Machine-learning estimates, not calculations

{"formula": "P4/mbm V3B2(100) on I-42d CuBS2(110)", "xc": "estimated r²SCAN+rVV10", "remark": "this method failed a lab check: work of separation", "interface separation energy [J m-2]": 2.6}